Machine-learning estimates, not calculations

R-3c Zr3O(0001) on I4/mmm Ba2SnO4(001) by ML-predicted r²SCAN+rVV10 (remark: this method failed a lab check: work of separation) -> W_sep 1.23 J/m2
ZrN(100) (Fm-3m) grown on Ni2Ge(100) (Pnma) by ML-predicted r²SCAN+rVV10 -> W_sep 2.59 J/m2
AuZn(111) (Pm-3m) grown on TiRe(111) (Pm-3m) by ML-predicted r²SCAN+rVV10 -> W_sep 4.38 J/m2
CoSi(100) (P2_13) grown on AlGaN2(010) (Pmc2_1) [wurtzite (10-10)] by ML-predicted r²SCAN+rVV10 (remark: this method failed a lab check: work of separation) -> W_sep 2.09 J/m2
PbI2(0001) (P6_3mc) grown on AlP(111)B (F-43m) by ML-predicted r²SCAN+rVV10 -> W_sep 0.21 J/m2
V6Si5(110) (Ibam) grown on MoO2(100) (P2_1/c) by ML-predicted r²SCAN+rVV10 -> W_sep 2.09 J/m2
Im-3m Mo(110) on Fm-3m BaF2(111) by ML-predicted r²SCAN+rVV10 (remark: this method failed a lab check: work of separation) -> W_sep 0.67 J/m2
P4/mmm FePd(101) on F-43m AlP(110) by ML-predicted r²SCAN+rVV10 (remark: this method failed a lab check: work of separation) -> W_sep 2.03 J/m2
LaH2(111) (Fm-3m) grown on SrMoO4(101) (I4_1/a) by ML-predicted r²SCAN+rVV10 (remark: this method failed a lab check: work of separation) -> W_sep 0.76 J/m2
W(111) (Im-3m) grown on Ir(110) (Fm-3m) by ML-predicted r²SCAN+rVV10 -> W_sep 6.93 J/m2
Sr(111) on Ga2O3(100) (β-gallia structure) by ML-predicted r²SCAN+rVV10 (remark: this method failed a lab check: a work of adhesion's change between two substrates) -> W_sep 1.35 J/m2
InNbO4(11-1) (P2/c) grown on SrZrN2(10-14) (R-3m) by ML-predicted r²SCAN+rVV10 -> W_sep 1.94 J/m2
Ni(111) (Fm-3m) grown on AlAsO4(0001) (P3_121) by ML-predicted r²SCAN+rVV10 (remark: this method failed a lab check: work of separation) -> W_sep 1.4 J/m2
P6/mmm CoSn(0001) on P63/mmc Er(0001) by ML-predicted r²SCAN+rVV10 -> W_sep 3.71 J/m2
PdHg(101) (P4/mmm) grown on NdPdBi(110) (F-43m) by ML-predicted r²SCAN+rVV10 (remark: this method failed a lab check: work of separation) -> W_sep 1.77 J/m2
SiTe2(0001) (P-3m1) grown on MgAg(100) (Pm-3m) by ML-predicted r²SCAN+rVV10 -> W_sep 1.55 J/m2